Properties predicted by machine learning (not calculations)

ML-r2SCAN+rVV10 run on Sc3PTe3 [P63/m, no. 176], 300 K finished: κ_ph with boundary scattering for 100 nm grains = 1.79 W m-1 K-1